ML-r2SCAN meta-GGA gives a neutral N vacancy in BaVN3 (barium vanadium nitride) (No. 11) (N-rich growth conditions) a formation energy of 0.66 eV.
ML-r2SCAN meta-GGA gives a neutral O vacancy in Li2Mn3Ni3O8 (lithium manganese nickel oxide) (No. 162) (O-rich growth conditions) a formation energy of 3.79 eV.
ML-r2SCAN meta-GGA predicts that a neutral Ru vacancy in MgRuNbO6 (P42nm) (Ru-rich) has a formation energy of 8.80 eV.
ML-r2SCAN+U gives a neutral O vacancy in Mg5NiPt2O8 (magnesium nickel platinum oxide) (No. 123) (O-rich growth conditions) a formation energy of 3.67 eV.
ML-r2SCAN meta-GGA predicts that a neutral C vacancy in TiC (titanium carbide) (No. 225) (C-rich growth conditions) has a formation energy of 0.82 eV.
ML-r2SCAN meta-GGA predicts that a neutral Co vacancy in CeCo9Sn2Ge2 (cerium cobalt tin germanide) (No. 140) (Co-rich growth conditions) has a formation energy of 0.37 eV.
ML-r2SCAN meta-GGA predicts that a neutral O vacancy in H18C9N3O5 (No. 15) (O-rich growth conditions) has a formation energy of 3.11 eV.
ML-r2SCAN meta-GGA predicts that a neutral N vacancy in Si15O8N14 (No. 7) (N-rich growth conditions) has a formation energy of 5.47 eV.
ML-r2SCAN+rVV10 predicts that a neutral S vacancy in Ca6Bi2S9 (P-31m) (S-rich) has a formation energy of 2.97 eV.
ML-r2SCAN meta-GGA predicts that a neutral Au vacancy in Sr2Au2Ga3 (C2/m) (Au-rich) has a formation energy of 1.48 eV.
ML-r2SCAN meta-GGA gives a neutral Ca vacancy in SrCa2MgRh intermetallic (No. 123) (Ca-rich growth conditions) a formation energy of 1.75 eV.
ML-r2SCAN+rVV10 predicts that a neutral Mn vacancy in Ba8Mg3MnSe3S9 (No. 13) (Mn-rich growth conditions) has a formation energy of 2.35 eV.
ML-r2SCAN meta-GGA gives a neutral O vacancy in Ca2Sn7Bi2O19 (Pbcn) (O-rich) a formation energy of 3.73 eV.
ML-r2SCAN meta-GGA gives a neutral Gd vacancy in weberite-type Gd3NbO7 (No. 63) (Gd-rich growth conditions) a formation energy of 12.24 eV.
ML-r2SCAN meta-GGA gives a neutral Rh vacancy in BaRh3Ge2 (Imma) (Rh-rich) a formation energy of 1.36 eV.
ML-r2SCAN+rVV10 predicts that a neutral Al vacancy in BaAl2As2 (barium aluminum arsenide) (No. 14) (Al-rich growth conditions) has a formation energy of 2.50 eV.
ML-r2SCAN meta-GGA gives a neutral O vacancy in Lu4MgGa6O16 (lutetium magnesium gallium oxide) (No. 12) (O-rich growth conditions) a formation energy of 4.60 eV.
ML-r2SCAN meta-GGA gives a neutral O vacancy in LiTbP4O12 (No. 15) (O-rich growth conditions) a formation energy of 4.11 eV.
ML-r2SCAN meta-GGA gives a neutral Te vacancy in PtInTe (platinum indium telluride) (No. 61) (Te-rich growth conditions) a formation energy of 2.88 eV.
ML-r2SCAN meta-GGA gives a neutral Al vacancy in RbAl(SeO4)2 (No. 164) (Al-rich growth conditions) a formation energy of 13.61 eV.
ML-r2SCAN+U gives a neutral O vacancy in WSb2O6 (No. 14) (O-rich growth conditions) a formation energy of 3.71 eV.
ML-r2SCAN meta-GGA gives a neutral Mg vacancy in Mg5Os2 intermetallic (No. 72) (Mg-rich growth conditions) a formation energy of 1.34 eV.
ML-r2SCAN meta-GGA gives a neutral Pd vacancy in BaPd2Bi10 intermetallic (No. 69) (Pd-rich growth conditions) a formation energy of 0.91 eV.
ML-r2SCAN+rVV10 predicts that a neutral Te vacancy in GdTe (gadolinium telluride) (No. 225) (Te-rich growth conditions) has a formation energy of 4.11 eV.